film of Ti2AlC(0001) on NaN3(01-12) by ML-r2SCAN+rVV10 with HSE06 band edges (remark: this method failed a lab check) => electron barrier 1.81 eV
Pm-3m NiAl(110) on F-43m BeSe(110) by ML-r2SCAN+rVV10 with HSE06 band edges (remark: this method failed a lab check) => electron barrier 1.46 eV
P63/mmc Zr(10-11) on P-4m2 Ga2AsP(100) [zincblende (110)] by ML-r2SCAN+rVV10 with HSE06 band edges (remark: this method failed a lab check) => electron barrier 0.91 eV
film of Ni3Se2(01-12) on TiNb3O6(10-11) by ML-r2SCAN+rVV10 with HSE06 band edges (remark: this method failed a lab check) => electron barrier 0.76 eV
Fm-3m Pb(100) on Fm-3m RbBr(100) by ML-r2SCAN+rVV10 with HSE06 band edges (remark: this method failed a lab check) => electron barrier 2.24 eV
film of SmRh(110) on CaO(100) by ML-r2SCAN+rVV10 with HSE06 band edges (remark: this method failed a lab check; 4f levels left out) => electron barrier 1.48 eV
film of Cr2AlC(0001) on AgAlSe2(110), coincidence cell 3 by ML-r2SCAN+rVV10 with HSE06 band edges (remark: this method failed a lab check) => electron barrier 0.42 eV
film of Ru(10-10) on CaSO4(010) by ML-r2SCAN+rVV10 with HSE06 band edges (remark: this method failed a lab check) => electron barrier 3.58 eV
film of Nb2AlC(0001) on CaTa4O11(11-20) by ML-r2SCAN+rVV10 with HSE06 band edges (remark: this method failed a lab check) => electron barrier 0.84 eV
film of LaNi2(100) on monoclinic Al2O3(100) by ML-r2SCAN+rVV10 with HSE06 band edges (remark: this method failed a lab check) => electron barrier 1.62 eV
film of WB2(0001) on BAs(110) by ML-r2SCAN+rVV10 with HSE06 band edges (remark: this method failed a lab check) => electron barrier 1.28 eV
film of TiSi2(010) (Fddd) on hexagonal GaN(0001)A, coincidence cell 3 by ML-r2SCAN+rVV10 with HSE06 band edges (remark: this method failed a lab check) => electron barrier 0.99 eV